Properties predicted by machine learning for possibly hypothetical materials.

According to ML-DFT-r2SCAN, the (011) facet of orthorhombic TiAl₂Cu [Ima2] has a work function of 4.33 eV.
At the ML-DFT-r2SCAN level, the (103) facet of tetragonal La₁₂Ga₄SiRu₃ [I4/mmm] shows a work function of 2.61 eV.